Formula  Space group  Case  Method  Remark  Result
Zn2SiO4  Pnma  N on O's site, in the growth that favours it most  ML-r²SCAN with HSE06 band edges  further charges may be stable  formation energy with Fermi level in mid gap 2.35 eV
SrCaMgGa  Cmc21  -  ML-r2SCAN  -  plasma frequency 2.77 eV
GdGaN2  Pmc21  -  ML-r2SCAN  without LO-TO splitting  highest zone-center phonon 674 cm-1
Fe4CoGa2  R-3m  -  ML-r2SCAN  without LO-TO splitting  highest zone-center phonon 277 cm-1
CuC2NAs2Br homobilayer  -  -  ML-r²SCAN+rVV10  this method failed a lab check  work of separation 0.260 J/m²
Ta4AlSiC2  Pccm  -  ML-r2SCAN  -  plasma frequency 3.91 eV
Li6O2(O2)  P3m1  vacancy on the lithium sublattice, at the chemical potential limit most favorable to the defect  ML-r²SCAN with HSE06 band edges  further charges may be stable  formation energy with Fermi level in mid gap -0.45 eV
Ta3Sb on top of ZnS(110)  -  -  ML-r²SCAN with HSE06 band edges  this method failed a lab check  electron barrier 1.46 eV
C16H20O3S  Cc  Te on H's site  an ML model of the study of a defect (r²SCAN+rVV10, against HSE06's band edges, with one trapped carrier's self-interaction removed)  further charges may be stable  defect's formation energy in mid-gap, under the growth that favours it 2.62 eV
Si-terminated A15-type Mo3Si(110) with a NiAl(110) overlayer  -  -  ML-r²SCAN+rVV10  this method failed a lab check  work of separation 3.15 J/m²
yttrium niobate (YNbO4)  C2/c  vacancy on the oxygen sublattice  ML-r²SCAN with HSE06 band edges  further charges may be stable  transition level above valence band (+1/0) 3.85 eV
HgDy2O4(100) surface  C2/c  from the bulk band edges  ML-HSE06  4f levels left out  ionization potential 6.64 eV
amorphous SiO2/HfO2 with a mixed-oxide dipole layer (75% Y, 25% In)  -  -  ML-r2SCAN  a learned potential made the glass; this method failed a lab check; the HfO2 is largely crystalline  threshold shift -0.330 V
SrPbGeO5  P-1  -  ML-r2SCAN  -  mean linear thermal expansion at 300 K 8.0 ppm/K
CsLiGeSe3  Fddd  -  ML-HSE06  -  estimated band gap 2.57 eV
NiTl on an a-HfO2 substrate, with 2 interfacial O atoms per nm²  -  -  ML-r2SCAN  a learned potential made the glass; this method failed a lab check  effective work function 4.42 eV
B2P2S7F2  P3  -  ML-r2SCAN  without LO-TO splitting  highest zone-center phonon 982 cm-1
ScAgO2  P2/c  -  ML-r2SCAN  -  shear modulus 39.1 GPa
ScPdAl2  Pmma  -  ML-PBEsol  -  shear modulus 59 GPa
GaSbS3  P21/c  -  ML-r²SCAN+rVV10  -  bulk modulus 22.1 GPa
HGaZr2O6  R3  neutral O vacancy, O-rich  ML-r2SCAN  -  formation energy 4.91 eV
glassy Ge-S (45 at.% S, balance Ge)  -  -  ML-r²SCAN+D3  a learned potential made the glass  formation energy -0.12 eV/atom
BaZn2(AsO4)2  P21/c  Y on Ba's site  ML-r²SCAN with HSE06 band edges  further charges may be stable  transition level above valence band (0/-1) 3.96 eV
Mg5Nb6V6O19  Cmcm  -  ML-r²SCAN+U  -  estimated band gap 1.08 eV
Ta2V2HO10  P1  -  ML-r²SCAN+U  -  shear modulus 62 GPa
platinum (Pt)  -  Zr at infinite dilution  ML-r2SCAN  -  heat of solution from its element -4.37 eV
As dissolved in Cu at 800 K  -  -  ML-r2SCAN  -  free energy of segregation to grain boundaries -0.58 eV
MnW7O24(001) surface  P-1  -  ML-r²SCAN+U  -  ionization potential 8.08 eV
Co2MnSi(110)/KHoS2(10-11)  -  -  ML-r²SCAN+rVV10 with HSE06 band edges  this method failed a lab check; 4f levels left out  electron barrier 0.85 eV
RuSiSe  P21/c  -  ML-r2SCAN  -  electronic permittivity 18.8
Ti3B2S2(0001) surface  P-3m1  -  ML-RPBE  -  adsorption energy of H by RPBE -0.75 eV
glassy Te-As-Ga (34 at.% As and 6 at.% Ga, balance Te)  -  -  ML-r²SCAN+rVV10  a learned potential made the glass  density 5.39 g/cm³